Estimates, from a fitted model

# ML-estimated unit-cell parameter a [Å]; ML-estimated bulk modulus [gigapascals]; ML-estimated shear modulus [GPa]; ML-estimated formation enthalpy [eV/atom]
rhombohedral O₂₄P₆ZnZr₄ (R3̄, #148): 9.7 91 47.8 -3.0
tetragonal H₂MgO₄ (I4₁/a, #88): 6.31 47.5 31.0 -1.3
I4/mmm KCa2Ru2F11: 7.6 47.8 22.5 -2.9
hexagonal ErEu₃Sb₅ (P6₃/mcm, #193): 9.6 45.8 26.4 -1.1
tetragonal Eu₈Ge₃Sb₅ (I4/mmm, #139): 7.6 42.0 26.1 -1.1
P-31c KCuP2Se6: 8.4 19.9 9.0 -0.41
hexagonal GaSSc (P6₃/mcm, #193): 3.94 80 46.3 -1.4
tetragonal Cd₂Ge₂Mg (I4/mmm, #139): 5.19 56 25.3 -0.06
cubic Mg₃Rb₁₂Si₄ (I4̄3d, #220): 10.6 10.7 4.38 -0.08
R-3m Ga4I7: 7.7 13.0 6.7 -0.60
cubic V₁.₉SiPd₁.₁ (Pm3̄n, #223): 5.65 190 81 -0.51
P63mc LiYPb: 5.39 53 38.2 -0.63
cubic Rb₀.₉Ni₀.₄₁V₁.₅₉F₆ (Fd3̄m, #227): 10.7 61 27.9 -3.1
cubic Co₁.₄Cr₀.₆FeGe (Fm3̄m, #225): 5.65 190 79 -0.22
hexagonal Li₁.₃₆Cd₀.₀₂₃₇Ni₀.₇₆₆₃N (P6/mmm, #191): 4.35 73 42.1 -0.38
I4/mcm Zr5GaSn2: 8.9 107 59 -0.69
cubic Mg₄OTe₂ (Fd3̄m, #227): 7.8 60 30.7 -1.4
hexagonal BeNaP (P6₃/mmc, #194): 3.73 48.6 37.9 -0.57
P-421c MnH8C4Se4: 9.8 11.7 5.7 -0.06
tetragonal SrCo₀.₅Ni₁.₅Sb₂ (I4/mmm, #139): 4.48 59 29.3 -0.56
rhombohedral ISY (R3̄m, #166): 4.17 23.8 14.1 -2.1
R-3 Li3Y11C18: 7.5 105 55 -0.42
tetragonal Al₂CeRu₂ (I4/mmm, #139): 4.38 120 48.3 -0.62
tetragonal PbTiO₂.₈₄F₀.₁₆ (P4mm, #99): 3.85 77 44.0 -2.5